Output of a DFT surrogate for materials that may not exist (not simulated directly):

compound; functional; remark; result
IrO2(110)/monolayer MoS2; ML-r2SCAN+rVV10 with HSE06 band edges; this method failed a lab check; electron injection barrier 1.2 eV
rock-salt MgO(100)/cubic CaF2(110) junction; ML-r2SCAN+rVV10 with HSE06 band edges; -; valence-band offset (film minus the substrate) 3.3 eV